Estimates from a network trained on simulations for real and hypothetical materials (not first-principles results):

ML-r²SCAN+rVV10 gives SrB$_2$Se$_6$ (space group No. 64) an electron effective mass m* of 1.19 m0. ML-r²SCAN on a learned potential's paths gives N vacancy diffusion in Hf$_7$VN$_8$ (space group No. 225) (path: the easiest) a migration barrier of 3.35 eV.